Machine-learning estimates, not calculations

crystal & theory & work of separation [J/m²] \\
\hline
Immm RbO(011) on an I-42d AgAlTe2(110) substrate & estimated r²SCAN+rVV10 & 0.27 \\
Pm-3m TbMg(111) on an I4/mmm Mn3Ga(001) substrate & estimated r²SCAN+rVV10 & 2.39 \\
Fm-3m ZrN(100) on Pnma MoGe2(101) & estimated r²SCAN+rVV10 & 2.38 \\
Pnma PdSi(011) on Pnma PdGe(011) & estimated r²SCAN+rVV10 & 2.59 \\